Machine-learned estimates follow: all values approximate what the named method would give, and none is a calculation or measurement. Some random noise has been added.

Question: For zinc on a host lattice site at the Ge(001) face beneath a layer of LaGe (remark: an idealized interface), what is the best-site segregation energy (interface minus semiconductor interior) in ML-DFT-r2SCAN? Answer: -0.9 eV.
For the Ni(001)/TiO2-terminated BaTiO3(001) boundary decorated with 1.3e15 boron atoms per square centimetre (remark: not checked against measurements), we find the ML-DFT-r2SCAN work of separation to be 2.3 J/m^2.
The table lists the ML-DFT-r2SCAN interfacial work of separation for MoB2(10-14) coated with Cu(111), with 2.9 atoms of sulfur per square nanometre at the boundary (remark: not checked against measurements) as 1.1 J/m^2.
The ML-DFT-r2SCAN data give the separation energy per unit area (after relaxation, impurity kept on the side that minimizes the energy) for VC(001) covered first with hydrogen at 7.0 atoms per nm² and then with In(101) (remark: not checked against measurements) as 0.17 J/m^2.
Modelling a nearest-neighbor Ge_Zr–Na_Zr pair in baddeleyite (ZrO2) with ML-DFT-HSE06, one finds that the binding energy (positive if they attract) (between neutral defects) is -0.06 eV.
Going by ML-DFT-r2SCAN, the segregation energy per atom (most stable interface position minus a position inside the semiconductor) for a single scandium interstitial at the junction of Cu and Si(001) (remark: an idealized interface) should be about -2.2 eV.
Applied to a layer of Bi(0001) on a substrate of NbO(110) with oxygen at an areal density of 6.0 nm^-2 sandwiched between them (remark: this method has passed no lab check, and failed one on pairs that react), ML-r2SCAN+rVV10 gives the relaxed interfacial work of separation as about 0.7 J/m^2.
In ML-DFT-HSE06, the pair binding energy for neutral defects (energy cost of separating the pair) associated with Br replacing N adjacent to Zr replacing Ga in alpha-GaN is 0.6 eV.
Next is interstitial nickel at the junction of Cr and Ge(001) (remark: an idealized interface), where ML-DFT-r2SCAN puts the dopant segregation energy (positive if the dopant prefers the semiconductor interior to every interface site) at about -2.3 eV.
